Machine-learning estimates, not calculations

Compound & Method & Remark & Work per unit area to separate the interface into two free surfaces [J/m²] \\
\hline
ZnF$_2$(110) grown on CdTe(100) & surrogate r2SCAN+rVV10 & - & 0.4 \\
P63/mmc Os(10-11) on I23 Bi12SiO20(110) & surrogate r2SCAN+rVV10 & this method failed a lab check: work of separation & 2 \\
YbIn(100) grown on SiSe$_2$(010) & surrogate r2SCAN+rVV10 & this method failed a lab check: work of separation & 1.49 \\
V$_3$Ge(110) grown on Rh(111) & surrogate r2SCAN+rVV10 & - & 5.79 \\
Pd(111) grown on Bi$_2$GeTe$_4$(0001) & surrogate r2SCAN+rVV10 & this method failed a lab check: work of separation & 1.63 \\
hexagonal Co(0001) grown on AgTcO$_4$(112) & surrogate r2SCAN+rVV10 & this method failed a lab check: work of separation & 1.67 \\
LaZn(100) grown on Cu$_2$CdGeTe$_4$(001) & surrogate r2SCAN+rVV10 & this method failed a lab check: work of separation & 2.13 \\
Fd-3m C(111) on Fm-3m PbTe(111) & surrogate r2SCAN+rVV10 & - & 1.28 \\